Properties predicted by machine learning for possibly hypothetical materials (not calculations)

Calculations on amorphous lanthanum tellurium tantalum oxynitride (La₀.₅₄Te₀.₄Ta₀.₀₆O₁.₄₆₁N₀.₁₉₉) with ML-hybrid DFT (HSE06) (remark: a learned potential made the glass) yield an estimated electronic gap counting tail states of 3.6 eV.
With ML-DFT (r2SCAN), we obtain for orthorhombic ordered LaGe₀.₅Si₀.₅ (Pmc2₁, #26) a modulus of elasticity in shear of 41 GPa.
Calculations on NiAs2 on Si(111), with segregated Be with ML-r2SCAN with HSE06 band edges (remark: this method failed a lab check) yield a Schottky barrier to the conduction band of 0.6 eV.
Calculations on amorphous Te28Si30Se42 with ML-DFT (r2SCAN) (remark: a learned potential made the glass) yield a static relative permittivity of 8.
Calculations on a-Ga₀.₆Ge₀.₂₂As₀.₁₈ with ML-r2SCAN+D3 (remark: a learned potential made the glass) yield an E_form of -0.3 eV per atom.
With an ML model of the study of a defect (r2SCAN+rVV10, against HSE06's band edges), we obtain for the point defect As(S) in tetragonal Rb₂Y₄Sn₂S₁₁ (P4/ncc, #130) (remark: further charges may be stable) an energy of formation of the defect with the Fermi energy at the gap centre, in the growth limit that favours it of 1.7 eV.
Calculations on cubic Ti₃Cu₂Bi₂O₁₀ (Fd-3m, #227) with ML-r2SCAN, without spin-orbit coupling, over all directions yield a me* of 1.3 m₀.
Calculations on Al on Sn's site in Ag2ZnSnS4 (I-42m) (in the growth that favours it most) with ML-r2SCAN with HSE06 band edges (remark: further charges may be stable) yield an E_form (EF at midgap) of 0.4 eV.